Estimates for ideal, clean interfaces

Crystal	Functional	Remark	W_sep [J/m2]
Ti5Te4(110) on BaTiF6(10-10)	ML-predicted r²SCAN+rVV10	this method failed a lab check: work of separation	0.43
Cu(001)/TiO2(110) (brookite structure) interface	ML-predicted r²SCAN+rVV10	this method failed a lab check: a work of adhesion's change between two substrates	0.92
ZnGa2Te4(100) on PrOCl(001)	ML-predicted r²SCAN+rVV10	-	0.2
Ar(111) on tetragonal ZrO2(101)	ML-predicted r²SCAN+rVV10	-	0.19
ThTe(111) on TbHg(110)	ML-predicted r²SCAN+rVV10	-	2.02
ThS2(100) on cubic CsPbBr3(100)	ML-predicted r²SCAN+rVV10	-	0.54
Cr(110)/ScPO4(100) (zircon type) interface	ML-predicted r²SCAN+rVV10	this method failed a lab check: a work of adhesion's change between two substrates	0.94
CoGa(110) on CuAlTe2(110)	ML-predicted r²SCAN+rVV10	this method failed a lab check: work of separation	1.21
AlGaN2(100) [wurtzite (11-20)] on LaGaO3(001)	ML-predicted r²SCAN+rVV10	-	2.24
ZrTe2(0001) on YSi(001)	ML-predicted r²SCAN+rVV10	-	0.9
YbSi2(10-11) on GeSe(001)	ML-predicted r²SCAN+rVV10	this method failed a lab check: work of separation	0.63
Co2FeAl(111) on Nb5Se4(100)	ML-predicted r²SCAN+rVV10	-	2.37
Na(100) on YbPd(111)	ML-predicted r²SCAN+rVV10	-	1.17
RuAl(100) on KGa3(112)	ML-predicted r²SCAN+rVV10	this method failed a lab check: work of separation	3.7
Y4C5(110) on CaCd2As2(0001)	ML-predicted r²SCAN+rVV10	this method failed a lab check: work of separation	1.21
PtTe(0001) on La2GeI2(0001)	ML-predicted r²SCAN+rVV10	this method failed a lab check: work of separation	0.24
HfSi(210) on PdCoO2(0001)	ML-predicted r²SCAN+rVV10	-	4.95
Cc Ga2Se3(010) on R-3m KLaO2(0001)	ML-predicted r²SCAN+rVV10	-	0.26
Mg(0001) on LaRu2(110)	ML-predicted r²SCAN+rVV10	-	2.37
Co2FeAl(111) on Mo2C(101)	ML-predicted r²SCAN+rVV10	-	4.87
NaH(100) on RbCaF3(100)	ML-predicted r²SCAN+rVV10	-	0.4
ScB2(11-20) on ScAl3N4(010) [wurtzite (11-20)]	ML-predicted r²SCAN+rVV10	this method failed a lab check: work of separation	2.74
Ta2N(10-10) on MgPdF6(01-12)	ML-predicted r²SCAN+rVV10	this method failed a lab check: work of separation	5.98
TiSi(110) on SrO2(001)	ML-predicted r²SCAN+rVV10	this method failed a lab check: work of separation	3.63
V3Sn(100) on La2O2S(0001)	ML-predicted r²SCAN+rVV10	this method failed a lab check: work of separation	1.56
TiSi2(010) (Fddd) on CaMg2Bi2(10-11)	ML-predicted r²SCAN+rVV10	this method failed a lab check: work of separation	1.11
ZnO(0001)A on Ag2MoO4(111)	ML-predicted r²SCAN+rVV10	-	1.2
TiAlN2(110) [rock salt (100)] on FeCo(110)	ML-predicted r²SCAN+rVV10	-	2.4
TiO2(112) (I4_1/amd) on cubic ZnS(110)	ML-predicted r²SCAN+rVV10	-	0.69
NbIr(100) on TaS3(10-1)	ML-predicted r²SCAN+rVV10	-	2.3
PrOCl(001) on cubic ZnS(110)	ML-predicted r²SCAN+rVV10	-	0.24
Ca(001)/B-terminated VB2(0001) (aluminium diboride type) interface	ML-predicted r²SCAN+rVV10	this method has passed no lab check, and failed one on pairs that react	2.97